ML-r²SCAN with hybrid band edges gives amorphous Nd2Ti2O7 on 4H-SiC (remark: a learned potential made the glass; this method failed a lab check; 4f levels left out) an electron barrier of -0.1 eV.
ML-r²SCAN with hybrid band edges predicts that a-Al0.5Zr0.5O1.27N0.32 on top of GaN (remark: a learned potential made the glass; this method failed a lab check) has an electron barrier of 1.4 eV.
ML-r²SCAN with hybrid band edges gives amorphous Ge0.6Ba0.4O1.6 on GaN (remark: a learned potential made the glass; this method failed a lab check) an electron barrier of 1.3 eV.
ML-r²SCAN with hybrid band edges gives a-Pr0.8Si0.2O1.6 on top of GaN (remark: a learned potential made the glass; this method failed a lab check; 4f levels left out) an electron barrier of 2.0 eV.